Estimates for ideal, clean interfaces

estimated r2SCAN+rVV10 predicts that Pnma GaO2H(100) on P-3m1 BaMg2P2(0001) has a work per unit area to separate the interface into two free surfaces of 0.72 J/m^2.
estimated r2SCAN+rVV10 gives the Nb₂C(011̄2) (anti-CdI2 structure)/Ce(001) interface (remark: this method has passed no lab check, and failed one on pairs that react) a reversible work per unit area to separate the interface into two free surfaces of 3.05 J/m^2.
estimated r2SCAN+rVV10 gives Re(0001) on Al2O3(100) (β-gallia structure) (remark: this method failed a lab check: a work of adhesion's change between two substrates) a reversible work per unit area to separate the interface into two free surfaces of 0.84 J/m^2.
estimated r2SCAN+rVV10 gives Ti₂C(111) (Fd3̄m) on MgGeAs₂(100) (I4̄2d) (remark: this method failed a lab check: work of separation) a work per unit area to separate the interface into two free surfaces of 3.78 J/m^2.
estimated r2SCAN+rVV10 predicts that Mo₃B₂(110) (P4/mbm) on LaCuO₃(112̄0) (R3̄c) has a work per unit area to separate the interface into two free surfaces of 5.21 J/m^2.
estimated r2SCAN+rVV10 gives the MgO(001) (rock salt structure)/Pd(001) interface (remark: this method failed a lab check: a work of adhesion's change between two substrates) a reversible work per unit area to separate the interface into two free surfaces of 1.04 J/m^2.
estimated r2SCAN+rVV10 gives P4/mbm V3B2(201) on R-3m SrCN2(01-12) (remark: this method failed a lab check: work of separation) a work per unit area to separate the interface into two free surfaces of 1.26 J/m^2.
estimated r2SCAN+rVV10 gives Nb(100) (Im3̄m) on NbP(103) (I4₁md) a work per unit area to separate the interface into two free surfaces of 4.02 J/m^2.
estimated r2SCAN+rVV10 gives CuAl₂(101) (I4/mcm) on BaSnF₆(011̄2) (R3̄) (remark: this method failed a lab check: work of separation) a work per unit area to separate the interface into two free surfaces of 0.7 J/m^2.
estimated r2SCAN+rVV10 predicts that LaSF(001) (P4/nmm) on Ba₅Sb₄(100) (Cmce) has a work per unit area to separate the interface into two free surfaces of 0.67 J/m^2.
estimated r2SCAN+rVV10 predicts that Ni₂Si(101) (Pnma) on TiSi₂(111) (Fddd) has a work per unit area to separate the interface into two free surfaces of 3.51 J/m^2.
estimated r2SCAN+rVV10 predicts that Fm-3m Ag(111) on Pm-3n V3Sb(100) has a work per unit area to separate the interface into two free surfaces of 2.26 J/m^2.
estimated r2SCAN+rVV10 gives Pm-3m ZrRu(111) on I-42d MgSiAs2(100) (remark: this method failed a lab check: work of separation) a work per unit area to separate the interface into two free surfaces of 3.55 J/m^2.
estimated r2SCAN+rVV10 predicts that MoP(101̄0) (P6̄m2) on InNbO₄(010) (P2/c) (remark: this method failed a lab check: work of separation) has a work per unit area to separate the interface into two free surfaces of 1 J/m^2.
estimated r2SCAN+rVV10 gives Pnma CoB(110) on Pbcn FeAl3Si2(001) a work per unit area to separate the interface into two free surfaces of 3.86 J/m^2.
estimated r2SCAN+rVV10 predicts that Pm-3m SrMg(111) on Fm-3m Rb2Te(111) (remark: this method failed a lab check: work of separation) has a work per unit area to separate the interface into two free surfaces of 0.53 J/m^2.
estimated r2SCAN+rVV10 predicts that Cmc21 Al4CO4(110) on R-3m LiRhO2(0001) has a work per unit area to separate the interface into two free surfaces of 1.47 J/m^2.
estimated r2SCAN+rVV10 gives the Mo₂N(101) (anti-anatase structure)/Au(001) interface (remark: this method has passed no lab check, and failed one on pairs that react) a reversible work per unit area to separate the interface into two free surfaces of 2.51 J/m^2.
estimated r2SCAN+rVV10 predicts that the Nb-ended Nb₂AlC(0001) (211 MAX structure)/RuAl(110) interface (remark: this method has passed no lab check, and failed one on pairs that react) has a reversible work per unit area to separate the interface into two free surfaces of 5.15 J/m^2.
estimated r2SCAN+rVV10 gives Ti₂O₃(011̄2) (R3̄c) on Ti₂N(110) (P4₂/mnm) a work per unit area to separate the interface into two free surfaces of 2.82 J/m^2.
estimated r2SCAN+rVV10 predicts that CdS(0001)A (P6₃mc) on Sb₂TeSe₂(0001) (R3m) has a work per unit area to separate the interface into two free surfaces of 0.21 J/m^2.
estimated r2SCAN+rVV10 gives Ni(100) (Fm3̄m) on Ba₃SnO(110) (Pm3̄m) a work per unit area to separate the interface into two free surfaces of 1.63 J/m^2.
estimated r2SCAN+rVV10 gives ZnCN₂(110) (I4̄2d) on NaCl(110) (Fm3̄m) a work per unit area to separate the interface into two free surfaces of 0.47 J/m^2.
estimated r2SCAN+rVV10 predicts that Ru₄Si₃(001) (Pnma) on Li₃N(101̄0) (P6/mmm) (remark: this method failed a lab check: work of separation) has a work per unit area to separate the interface into two free surfaces of 1.69 J/m^2.